# Properties predicted by machine learning for known or invented materials

At the ML-r²SCAN+rVV10 level, amorphous CaAlLaOxNy (Ca:Al:La = 42:37:21, O:N = 71:29) (remark: a learned potential made the glass) shows a modulus of elasticity in tension of 92 GPa. At the ML-r2SCAN level, amorphous SiO2/HfO2 with an oxide layer of 75% Li and 25% La (remark: a learned potential made the glass; this method failed a lab check; the HfO2 is largely crystalline) shows a change in threshold voltage of -0.836 V. At the ML-r2SCAN level, the (010) surface of Ca2SnO4 (Pbca) (from the bulk band edges) shows a valence band maximum below the vacuum level of 6.43 eV. According to ML-r²SCAN+rVV10, bilayer Ag2SeO3 (remark: this method failed a lab check) has a work of separation W_sep of 0.452 J m-2. According to ML-r²SCAN+rVV10 with HSE06 band edges, a film of AgMg(110) on PbF₂(111) (fluorite type) has an n-type SBH of 1.59 eV. At the ML-r²SCAN+rVV10 level, FrLiCdPo2 (I-4m2) shows an electron band mass of 0.112 mₑ. At the ML-HSE06+SOC level, the GaAs–GaAs₀.₇₅P₀.₂₅ heterointerface, coherently strained to (110)-oriented In₀.₆₈₇₅Al₀.₃₁₂₅P (remark: this method failed a lab check) shows a conduction band offset ΔE_c (positive if lower in GaAs) of 0.06 eV. At the ML-r2SCAN level, the tetragonal GdGa₆(001) surface (No. 125) shows a surface energy γ of 0.94 J m-2. At the ML-PBEsol level, the (100) surface of MgZrNiIr (C2) shows a surface energy γ of 1.68 J m-2. According to ML-r2SCAN, monoclinic LiZnMoO₄F (No. 15) has a K_0 of 61 GPa. At the ML-r²SCAN+D3 level, amorphous Te₀.₆₂Se₀.₃₈ (remark: a learned potential made the glass) shows a form. energy of 0.09 eV atom⁻¹. According to ML-r2SCAN, Li2BeSiSe4 (I-4) has a low-frequency dielectric constant of 7.4. According to ML-HSE06, a N-for-O substitution in monoclinic Ba₄Ga₂O₇ (No. 14) (remark: further charges may be stable) has a (0/−1) charge transition level above the VBM of 2.16 eV. According to ML-r2SCAN, tetragonal KZnBP₂O₈ (No. 82) (absolute temperature 300 K) has a κ_L (isotopically pure) of 1.45 W/m·K. According to ML-r²SCAN+rVV10 with HSE06 band edges, the rhombohedral RbSmO₂(10-14)/zinc-blende BeO(110) interface (remark: 4f levels left out) has a valence band offset ΔE_v (positive if lower in BeO) of 1.39 eV. At the ML-HSE06 level, the trigonal KLiAgSbS₄(10-10) surface (No. 144) (from the bulk band edges) shows a valence band maximum below the vacuum level of 5.54 eV. According to ML-r2SCAN, tetragonal Na₂Sr₄Zn₈GaSi₃ (No. 123) has a Drude plasma frequency of 3.59 eV. According to ML-r2SCAN, tetragonal SrPtSn₃ (No. 115) has a Drude plasma frequency of 4.41 eV. At the ML-r2SCAN level, the cubic ZnGa₇Pd₁₆(110) surface (No. 225) shows a WF of 4.64 eV. At the ML-r²SCAN+rVV10 level, triclinic C₁₃H₁₄BrNO (No. 2) shows an electron band mass of 5.9 mₑ. According to ML-r²SCAN with HSE06 band edges, the LaCu₂/GaAs(001) metal-semiconductor junction (remark: this method failed a lab check) has an n-type SBH of 0.28 eV. At the ML-r2SCAN level, monoclinic BaNa₂BiO₁₁ (No. 8) shows a low-frequency dielectric constant of 9.4. At the ML-r²SCAN+rVV10 level, tetragonal Cu₂CdSiS₄ (No. 121) shows an orientation-averaged linear expansion coefficient α(300 K) of 8.5 ppm/°C. At the ML-r2SCAN level, the tetragonal Hf₂InSb₃(001) surface (No. 115) shows a surface energy γ of 0.71 J m-2.